Surrogate-model predictions

surrogate hybrid DFT (HSE06) run on anatase (TiO₂), Fe-for-Ti substitution next to a Hf-for-Ti substitution finished: Eb (Fe_{Ti} (q = +1) + Hf_{Ti} (q = 0) + h⁺ -> (Fe_{Ti}-Hf_{Ti}) (q = +2), energy released on pairing) = 0.14 eV